Machine-learning estimates, not calculations

ML-estimated r2SCAN+rVV10 run on Te3SeO8(001) with a silver subfluoride (01-11) overlayer (remark: this method failed a lab check: work of separation) finished: ideal work of separation (W_sep) = 0.51 J/m^2
ML-estimated r2SCAN+rVV10 run on lithium oxide (111) with a silver(111) overlayer (remark: this method failed a lab check: work of separation) finished: ideal work of separation (W_sep) = 0.58 J/m^2
ML-estimated r2SCAN+rVV10 run on mercuric fluoride (111) with a nickel antimonide (10-11) overlayer (remark: this method failed a lab check: work of separation) finished: ideal work of separation (W_sep) = 1.63 J/m^2
ML-estimated r2SCAN+rVV10 run on iron diarsenide (010) with a VRh3(110) overlayer (remark: this method failed a lab check: work of separation) finished: ideal work of separation (W_sep) = 3.66 J/m^2
ML-estimated r2SCAN+rVV10 run on Pt2Si3(0001) with a tantalum trisulfide (10-1) overlayer finished: ideal work of separation (W_sep) = 0.83 J/m^2
ML-estimated r2SCAN+rVV10 run on Cr5B3(101) with a manganese arsenide (10-10) overlayer finished: ideal work of separation (W_sep) = 3.36 J/m^2
ML-estimated r2SCAN+rVV10 run on sodium sulfide (111) with a magnesium antimonide (10-11) overlayer finished: ideal work of separation (W_sep) = 0.69 J/m^2
ML-estimated r2SCAN+rVV10 run on chromium aluminum carbide (10-10) with a magnesium(0001) overlayer finished: ideal work of separation (W_sep) = 1.81 J/m^2
ML-estimated r2SCAN+rVV10 run on Ti3AlN(110) with a Ti3Se4(11-20) overlayer finished: ideal work of separation (W_sep) = 2.14 J/m^2
ML-estimated r2SCAN+rVV10 run on Co2FeAl(110) with a Nb3Al2C(110) overlayer finished: ideal work of separation (W_sep) = 3.56 J/m^2
ML-estimated r2SCAN+rVV10 run on Ru2B3(10-12) with an yttrium monoselenide (100) overlayer finished: ideal work of separation (W_sep) = 2.53 J/m^2
ML-estimated r2SCAN+rVV10 run on SrSn(010) with an iridium monosilicide (010) overlayer finished: ideal work of separation (W_sep) = 1.62 J/m^2
ML-estimated r2SCAN+rVV10 run on tantalum nitride (11-20) [P-6m2] with a zirconium monosilicide (010) overlayer finished: ideal work of separation (W_sep) = 3.17 J/m^2
ML-estimated r2SCAN+rVV10 run on thallium(0001) on sodium oxide (110) (remark: this method failed a lab check: a work of adhesion's change between two substrates) finished: separation work = 0.81 J/m^2
ML-estimated r2SCAN+rVV10 run on AlGaN2(100) [wurtzite (11-20)] with a NbIr3(110) overlayer (remark: this method failed a lab check: work of separation) finished: ideal work of separation (W_sep) = 2.76 J/m^2
ML-estimated r2SCAN+rVV10 run on K(110) on LaInO3(010) (orthorhombic perovskite structure) (remark: this method failed a lab check: a work of adhesion's change between two substrates) finished: separation work = 2.21 J/m^2